{"compound": "Zn2TaN3", "space_group": "Cmc2_1", "system": "one nitrogen and one tantalum atom with their lattice sites swapped, charge: 0", "method": "ML-r2SCAN meta-GGA", "energy to exchange two nearby atoms [eV]": 8.64}
{"compound": "Sr6Pt2Ag", "space_group": "P-31m", "system": "one platinum and one strontium atom with their lattice sites swapped, charge: 0", "method": "ML-r2SCAN meta-GGA", "energy to exchange two nearby atoms [eV]": 3.46}
{"compound": "MgCa2", "space_group": "P6_3/mmc", "system": "one calcium and one magnesium atom with their lattice sites swapped, charge: 0", "method": "ML-r2SCAN meta-GGA", "energy to exchange two nearby atoms [eV]": 0.77}
{"compound": "MoZn2", "space_group": "R3m", "system": "one molybdenum and one zinc atom with their lattice sites swapped, charge: 0", "method": "ML-r2SCAN+rVV10", "energy to exchange two nearby atoms [eV]": 2.02}
{"compound": "ordered W0.75Mo0.25", "space_group": "Fm-3m", "system": "one molybdenum and one tungsten atom with their lattice sites swapped, charge: 0", "method": "ML-r2SCAN meta-GGA", "energy to exchange two nearby atoms [eV]": -0.07}
{"compound": "Bi2ZnNiO6", "space_group": "P21/c", "system": "Ni and Zn on each other's sites, charge: 0", "method": "ML-r2SCAN+U", "energy to exchange two nearby atoms [eV]": 0.15}
{"compound": "Sc2TeSe2", "space_group": "R-3m", "system": "one scandium and one tellurium atom with their lattice sites swapped, charge: 0", "method": "ML-r2SCAN+rVV10", "energy to exchange two nearby atoms [eV]": 6.58}
{"compound": "SrWO4 (strontium tungsten oxide)", "space_group": "I4_1/a", "system": "one strontium and one tungsten atom with their lattice sites swapped, charge: 0", "method": "ML-r2SCAN meta-GGA", "energy to exchange two nearby atoms [eV]": 6.55}
{"compound": "Co3GaGe3", "space_group": "C2", "system": "one germanium and one cobalt atom with their lattice sites swapped, charge: 0", "method": "ML-r2SCAN meta-GGA", "energy to exchange two nearby atoms [eV]": 2.26}
{"compound": "ScMg14Ag", "space_group": "P4/mmm", "system": "one scandium and one silver atom with their lattice sites swapped, charge: 0", "method": "ML-r2SCAN meta-GGA", "energy to exchange two nearby atoms [eV]": 0.54}
{"compound": "LaVC2", "space_group": "Pna2_1", "system": "one vanadium and one lanthanum atom with their lattice sites swapped, charge: 0", "method": "ML-r2SCAN meta-GGA", "energy to exchange two nearby atoms [eV]": 5.26}
{"compound": "Ba2Au3Li4Sn", "space_group": "P-1", "system": "Li and Sn on each other's sites, charge: 0", "method": "ML-r2SCAN meta-GGA", "energy to exchange two nearby atoms [eV]": 0.46}
{"compound": "K3P6N11", "space_group": "P4_132", "system": "one phosphorus and one potassium atom with their lattice sites swapped, charge: 0", "method": "ML-r2SCAN meta-GGA", "energy to exchange two nearby atoms [eV]": 6.88}
{"compound": "Rb2Mo9S11", "space_group": "R-3c", "system": "one rubidium and one sulfur atom with their lattice sites swapped, charge: 0", "method": "ML-r2SCAN+rVV10", "energy to exchange two nearby atoms [eV]": 4.97}
{"compound": "SrAgAl4", "space_group": "Cmcm", "system": "one silver and one aluminum atom with their lattice sites swapped, charge: 0", "method": "ML-r2SCAN meta-GGA", "energy to exchange two nearby atoms [eV]": 0.11}
{"compound": "Zn5Hg3Se7S", "space_group": "P321", "system": "one mercury and one zinc atom with their lattice sites swapped, charge: 0", "method": "ML-r2SCAN meta-GGA", "energy to exchange two nearby atoms [eV]": 0.01}
{"compound": "B13C2", "space_group": "R-3m", "system": "one boron and one carbon atom with their lattice sites swapped, charge: 0", "method": "ML-r2SCAN meta-GGA", "energy to exchange two nearby atoms [eV]": 0.10}
{"compound": "LaEr3S6", "space_group": "P21/m", "system": "La and S on each other's sites, charge: 0", "method": "ML-r2SCAN+rVV10", "energy to exchange two nearby atoms [eV]": 6.78}
{"compound": "Cu2HgSnTe3S", "space_group": "Cm", "system": "one copper and one mercury atom with their lattice sites swapped, charge: 0", "method": "ML-r2SCAN+rVV10", "energy to exchange two nearby atoms [eV]": 0.17}
{"compound": "ErCoGa", "space_group": "Pnma", "system": "one gallium and one cobalt atom with their lattice sites swapped, charge: 0", "method": "ML-r2SCAN meta-GGA", "energy to exchange two nearby atoms [eV]": 0.87}
{"compound": "ScRuAl", "space_group": "P4/m", "system": "Sc and Ru on each other's sites, charge: 0", "method": "ML-r2SCAN meta-GGA", "energy to exchange two nearby atoms [eV]": 2.31}
{"compound": "Be2GeB2O7", "space_group": "Imm2", "system": "Ge and B on each other's sites, charge: 0", "method": "ML-r2SCAN meta-GGA", "energy to exchange two nearby atoms [eV]": 2.77}
{"compound": "Ba2LuO5", "space_group": "P2/c", "system": "one lutetium and one barium atom with their lattice sites swapped, charge: 0", "method": "ML-r2SCAN meta-GGA", "energy to exchange two nearby atoms [eV]": 2.06}
{"compound": "CdGa26P26S", "space_group": "R3m", "system": "Cd and Ga on each other's sites, charge: 0", "method": "ML-r2SCAN meta-GGA", "energy to exchange two nearby atoms [eV]": 0.35}
{"compound": "Y4S3", "space_group": "C2/m", "system": "Y and S on each other's sites, charge: 0", "method": "ML-r2SCAN+rVV10", "energy to exchange two nearby atoms [eV]": 6.37}
{"compound": "Y2SiO5 (yttrium monosilicate)", "space_group": "C2/c", "system": "one yttrium and one silicon atom with their lattice sites swapped, charge: 0", "method": "ML-r2SCAN meta-GGA", "energy to exchange two nearby atoms [eV]": 4.69}
{"compound": "MgMoO3", "space_group": "Pnma", "system": "one magnesium and one molybdenum atom with their lattice sites swapped, charge: 0", "method": "ML-r2SCAN+U", "energy to exchange two nearby atoms [eV]": 1.15}
{"compound": "Mg2SnSO3", "space_group": "C2/c", "system": "one tin and one magnesium atom with their lattice sites swapped, charge: 0", "method": "ML-r2SCAN meta-GGA", "energy to exchange two nearby atoms [eV]": 1.37}
{"compound": "YPd2Zn2", "space_group": "I4/mmm", "system": "one yttrium and one palladium atom with their lattice sites swapped, charge: 0", "method": "ML-r2SCAN meta-GGA", "energy to exchange two nearby atoms [eV]": 2.60}
{"compound": "MnPd12Ag3", "space_group": "P4/mmm", "system": "one silver and one palladium atom with their lattice sites swapped, charge: 0", "method": "ML-r2SCAN meta-GGA", "energy to exchange two nearby atoms [eV]": -0.07}
{"compound": "VTi", "space_group": "Fd-3m", "system": "one titanium and one vanadium atom with their lattice sites swapped, charge: 0", "method": "ML-r2SCAN meta-GGA", "energy to exchange two nearby atoms [eV]": 0.16}
{"compound": "SnGe4PbS6", "space_group": "P-6m2", "system": "S and Sn on each other's sites, charge: 0", "method": "ML-r2SCAN+rVV10", "energy to exchange two nearby atoms [eV]": 2.74}